According to ML-r²SCAN+rVV10 with HSE06 band edges, As_i in GaLaAs2 (space group Cmc21) (Δμ at the growth limit of lowest defect ΔH_f) (remark: further charges may be stable) has a formation energy with Fermi level in mid gap of 1.62 eV.

At the ML-r²SCAN level, glassy Si20.6Sc12.7Mg6.3O47.7N12.7 (remark: a learned potential made the glass) shows an estimated gap with tail states of 3.35 eV.

At the ML-r²SCAN level, amorphous Zn22S50Se28 (remark: a learned potential made the glass) shows a static dielectric constant of 8.8.

According to ML-r²SCAN, Bi2AlLa2AcN6 (space group Pc) has a shear modulus of 32.2 GPa.

According to ML-r²SCAN+rVV10 with HSE06 band edges, Ta (110)/ML GeS (remark: this method failed a lab check) has an electron barrier of 1.22 eV.

According to ML-r²SCAN+rVV10, Sn3As9IrF4 (space group Im-3) has a shear modulus of 21.7 GPa.

According to ML-HSE, V_Sn in Sn4MgCa3Sr3K2 (space group P212121) (remark: further charges may be stable) has a transition level above valence band (+1/0) of 0.62 eV.

According to ML-r²SCAN+rVV10, GaLaTeO6(11-20) surface (space group P-31c) has a surface energy of 1.36 J/m2.

According to ML-r²SCAN+rVV10, InMg2AgTe4 (space group P1) (temperature: 300) has a mean lattice thermal conductivity with one isotope of each element at 300 K by the Boltzmann equation in r2SCAN of 2.19 W/(m K).

At the ML-BEEF-vdW, on RPBE's structures level, RuRh2Te6(2-1-11) surface (space group P-31m) shows an adsorption energy of H by BEEF-vdW of 0.00 eV.

According to ML-r²SCAN, IrY2O5 (space group C2/c) has an electron effective mass of 6.1 m_e.

At the ML-r²SCAN level, glassy Al-Si-B-O (cation ratio Al:Si:B = 41:34:25) (remark: a learned potential made the glass) shows a static dielectric constant of 5.10.

According to ML-r²SCAN, the amorphous Al2O3/crystalline Zr3Nb interface, interfacial oxygen 7 nm⁻² (remark: a learned potential made the glass) has a unrelaxed work of separation of 2.33 J/m².

According to ML-r²SCAN+rVV10, CdBa2SeO6 (space group P21/c) has a formation energy of -2.02 eV/atom.

At the ML model of the study of adsorption in HSE06 (starting from r²SCAN's structures) level, AlNi2Er2(011) surface (space group Immm) shows an adsorption energy of S by HSE06 of -3.07 eV.

At the ML-r²SCAN level, Ti2GeO6 (space group P-1) shows a shear modulus of 44.4 GPa.

According to ML-r²SCAN+rVV10, C4H4ClN2NaO3 (space group C2/c) (remark: without LO-TO splitting) has a highest zone-center phonon of 3454 cm-1.

According to ML-r²SCAN+rVV10, C24H30O18P6Tb2 (space group P-1) has a hole mass of 7.0 m_e.

At the ML-r²SCAN with HSE06 band edges level, the AlN (10-10)/MgIn interface (remark: this method failed a lab check) shows an electron barrier of 2.50 eV.

According to ML-HSE, Au_O in Ga2O3 (gallium(III) oxide) (space group C2/m) (remark: further charges may be stable) has a transition level above valence band (+1/0) of 2.79 eV.

According to ML-HSE06+SOC, GaP0.4375Sb0.5625/GaAs on GaP(001) (remark: this method failed a lab check) has an electron barrier from the first layer into the second of 0.23 eV.

According to ML-r²SCAN, the (107) surface of Lu2AlCo4CuSi2 (space group I4/mmm) has a surface energy of 1.97 J/m2.

At the ML-r²SCAN+rVV10 level, Pd (111)/ML ZrSe3 shows a unrelaxed work of separation of 1.84 J/m².

According to ML-r²SCAN, TlTh2 (space group I4/mcm) has a resistivity at 300 K of 45.7 μΩ cm.